Estimates for ideal, clean interfaces

{"formula": "hexagonal Zn(10-10) deposited on orthorhombic ZrPtGe(101)", "xc": "surrogate r²SCAN+rVV10", "work of separation W_sep [J/m2]": 2.34}
{"formula": "L12 VIr3(111) deposited on hexagonal MoS2(0001)", "xc": "surrogate r²SCAN+rVV10", "remark": "this method failed a lab check: work of separation", "work of separation W_sep [J/m2]": 1.69}
{"formula": "fluorite-type NiSi2(110) deposited on orthorhombic CaTiO3(010)", "xc": "surrogate r²SCAN+rVV10", "remark": "this method failed a lab check: work of separation", "work of separation W_sep [J/m2]": 0.97}
{"formula": "R-3m Ge4As2Te7(0001) on R-3 SbI3(0001)", "xc": "surrogate r²SCAN+rVV10", "work of separation W_sep [J/m2]": 0.27}
{"formula": "Zr(0001) on top of Nb2O5(100) (B-type pentoxide structure)", "xc": "surrogate r²SCAN+rVV10", "remark": "this method failed a lab check: a work of adhesion's change between two substrates", "work of separation W_sep [J/m2]": 4.26}
{"formula": "tetragonal PtS(100) deposited on trigonal Ge2As2Te5(0001)", "xc": "surrogate r²SCAN+rVV10", "work of separation W_sep [J/m2]": 1.14}
{"formula": "orthorhombic Sb2Se3(100) deposited on orthorhombic PbZrO3(100)", "xc": "surrogate r²SCAN+rVV10", "work of separation W_sep [J/m2]": 0.45}
{"formula": "Ce(111) on top of C-terminated W2C(110) (ζ-Fe2N structure)", "xc": "surrogate r²SCAN+rVV10", "remark": "this method has passed no lab check, and failed one on pairs that react", "work of separation W_sep [J/m2]": 4.11}
{"formula": "bcc Ta(111) deposited on monoclinic Ni3Sn4(001)", "xc": "surrogate r²SCAN+rVV10", "work of separation W_sep [J/m2]": 3.33}
{"formula": "C15 LuIr2(100) deposited on orthorhombic YSi(010)", "xc": "surrogate r²SCAN+rVV10", "work of separation W_sep [J/m2]": 2.99}
{"formula": "P63/mmc Ru2B3(10-12) on I41/amd Sn(101)", "xc": "surrogate r²SCAN+rVV10", "work of separation W_sep [J/m2]": 2.6}
{"formula": "AgMg(110) on top of Ti-terminated Ti2SnC(0001) (211 MAX structure)", "xc": "surrogate r²SCAN+rVV10", "remark": "this method has passed no lab check, and failed one on pairs that react", "work of separation W_sep [J/m2]": 2.95}